Approximate values: calculated results with some random noise added.

We report the approximate HSE06 hybrid DFT metastable trap depth E_c − E_t (2-/-) for Si on Ge's site next to a vacancy of Ge in rutile GeO2 (P42/mnm) (remark: Si_Ge–v_Ge can rearrange into a lower defect) as 2.19 eV.
Result for the (H(i) + C(O)) complex in monoclinic hafnium oxide, approximate HSE06 hybrid DFT level, metastable trap depth E_c − E_t (-/0): about 2.87 eV.
For the metastable trap depth E_c − E_t (0/+) of the (N(O) + N(O)) complex in rutile tin dioxide, approximate HSE06 hybrid DFT yields about 1.15 eV.
Modelling C on O's site next to N on O's site in monoclinic HfO2 (P21/c) (remark: a level of C_O–N_O may be missing) with approximate HSE06 hybrid DFT, one finds that the metastable trap depth E_c − E_t (0/+) is about 1.7 eV.
Approximate HSE06 hybrid DFT puts the metastable trap depth E_c − E_t (0/+) for the (V(O) + Si(Sc)) complex in cubic scandium oxide at 0.9 eV.
Note on the (V(O) + F(O)) complex in ordered Hf0.5Zr0.5O2 (Pc, ordered alloy phase): metastable trap depth E_c − E_t (3-/2-) with approximate HSE06 hybrid DFT is about 0.27 eV.
